Surrogate-model predictions

According to ML-estimated HSE06, an interstitial Cl atom and Ga at a site normally held by Si side by side in silicon has a binding energy, neutral complex from neutral partners of 1.84 eV.

At the estimated HSE06 level, a complex of the C interstitial and a single N atom replacing Si at nearest-neighbour separation in SiGe, ordered as zinc blende (the real alloy is random) shows a complex binding energy with E_F at the valence band's top of 1.76 eV.